Approximate values from a learned model for known or invented materials (not calculations).

With ML-r²SCAN, we obtain for CaCu4In8 (I4/mmm) a 66 component of the elastic stiffness tensor in Voigt notation of 26.7 GPa.